Machine-learning estimates, not calculations

NiS(02-21) [R3m]/LaYO3(100) [Pnma] | surrogate r2SCAN+rVV10 (remark: this method failed a lab check: work of separation) | ideal work of separation: 1.2 J/m2
SrNbO3(010) [Pnma]/Nb3Au(100) [Pm-3n] | surrogate r2SCAN+rVV10 | ideal work of separation: 2.7 J/m2